a-Al₀.₉₆Sr₀.₀₄O₀.₈₅N₀.₄₂ was studied in ML-r2SCAN+rVV10 (remark: a learned potential made the glass), where its formation energy relative to the pure elements equals -2.55 eV per atom.
The (1 0 -3) surface plane of Al4 Ga1 N5 (space group P2₁, #4) was studied in ML-r2SCAN+rVV10, where its ionisation energy equals 5.88 eV.
an AgGaS₂(101)/Si(110) heterostructure was studied in ML-r2SCAN+rVV10 with HSE06 band edges, where its Ev(AgGaS₂) - Ev(Si) equals -0.94 eV.
Within ML-DFT-r2SCAN, Al1 Ni2 Si6 (space group R-3, #148) is found to have an elastic shear modulus of 63 GPa.